# A fitted model's guesses for possibly hypothetical materials

When amorphous Ni₅₀Co₃₅Nb₁₅ is calculated with ML-r2SCAN (remark: a learned potential made the glass), the formation energy per atom (E_form) is 0.02 eV atom⁻¹.